In place of calculations or measurements, all entries below give a machine-learned model's estimate of what the named method would yield. Some random noise has been added.

With the estimated HSE06 functional, the neutral complex binding energy for the nearest-neighbour pair of Ga occupying one Ge site and Au occupying one Si site in SiGe, ordered as zinc blende (the real alloy is random) works out to 0.7 eV.
The entry for the 1NN complex of Sb at a site normally held by Ge with Pd occupying one Ge site in SiGe records the estimated HSE06 defect-pair binding energy (all species neutral, positive for attraction) as about 1.5 eV.
The short answer is that the estimated HSE06 pairwise binding energy for the nearest-neighbour pair of interstitial S and Li substituting for Ge in Ge (remark: all defects neutral) is 1.9 eV.
For O substituting for Si as a nearest neighbour of one W atom in an interstitial position in SiGe, ordered as zinc blende (the real alloy is random) (remark: all defects neutral), the estimated HSE06 pair binding energy is 2.0 eV.
Turning to the Zn_Si substitutional defect immediately neighbouring a single vanadium atom replacing Si in Si (Fd-3m), the estimated HSE06 pair binding energy (neutral charge states, negative if unbound) amounts to about 1.33 eV.
For the Ag-on-Ge substitution paired with substitutional Fe on the Si site at nearest-neighbour distance in SiGe (F-43m), the binding energy (neutral pair relative to its separate neutral parts, positive if bound) at the estimated HSE06 level of theory is about 0.6 eV.
The value we adopt for the estimated HSE06 binding energy (energy released when two neutral defects form a neutral pair) of the first-neighbour pair formed by substitutional Ga on the Si site and one Zr atom in an interstitial position in SiGe is 1.4 eV.
